Surrogate-model predictions

We ran ML-predicted r2SCAN+rVV10 on a film of NiTe2(0001) [P-3m1] on ScNi2(100) [Fd-3m] and found that its W_sep is 2.64 J/m2.
When a film of WSi2(001) [I4/mmm] on MgSc2S4(100) [Fd-3m] is calculated with ML-predicted r2SCAN+rVV10 (remark: this method failed a lab check: work of separation), the W_sep is 1.14 J/m2.
When a film of TaN(100) [Fm-3m] on Ti3SiC2(0001) [P6_3/mmc] is calculated with ML-predicted r2SCAN+rVV10, the W_sep is 3.81 J/m2.
When a film of InAs(111)A [F-43m] on MoS2(0001) [P6_3/mmc] is calculated with ML-predicted r2SCAN+rVV10, the W_sep is 0.33 J/m2.
When a film of Hf(0001) [P6_3/mmc] on Cs(110) [Im-3m] is calculated with ML-predicted r2SCAN+rVV10, the W_sep is 0.84 J/m2.
We ran ML-predicted r2SCAN+rVV10 on a film of Ru(10-11) [P6_3/mmc] on LaMg3(111) [Fm-3m] and found that its W_sep is 3.6 J/m2.
We ran ML-predicted r2SCAN+rVV10 on Pm-3n Cr3Si(111) on Pm-3n Nb3Sn(111) and found that its W_sep is 4.57 J/m2.
When Imma BaAg2(121) on P213 CoSi(110) is calculated with ML-predicted r2SCAN+rVV10, the W_sep is 1.98 J/m2.
When a film of TaS2(0001) [P6_3/mmc] on FePt(001) [P4/mmm] is calculated with ML-predicted r2SCAN+rVV10, the W_sep is 2.34 J/m2.
We ran ML-predicted r2SCAN+rVV10 on P3112 V6C5(0001) on P63/mmc Ti3SiC2(0001) and found that its W_sep is 5.93 J/m2.
When Pm-3m YPt3(110) on Fm-3m Ir2P(110) is calculated with ML-predicted r2SCAN+rVV10, the W_sep is 4.37 J/m2.
When a film of Ti2GaC(0001) [P6_3/mmc] on GaSb(110) [F-43m] is calculated with ML-predicted r2SCAN+rVV10 (remark: this method failed a lab check: work of separation), the W_sep is 2.83 J/m2.
When the interface between Mg(0001) and V2C(111) (ζ-Fe2N type) is calculated with ML-predicted r2SCAN+rVV10 (remark: this method has passed no lab check, and failed one on pairs that react), the W_sep is 2.38 J/m2.
When a film of ZnSnSb2(101) [I-42d] on BP(110) [F-43m] is calculated with ML-predicted r2SCAN+rVV10, the W_sep is 1.07 J/m2.
We ran ML-predicted r2SCAN+rVV10 on a film of Ta5Si3(110) [I4/mcm] on SiO2(100) [P4_12_12] (remark: this method failed a lab check: work of separation) and found that its W_sep is 2.74 J/m2.
When a film of MoO2(100) [P2_1/c] on MgF2(110) [P4_2/mnm] is calculated with ML-predicted r2SCAN+rVV10 (remark: this method failed a lab check: work of separation), the W_sep is 1.38 J/m2.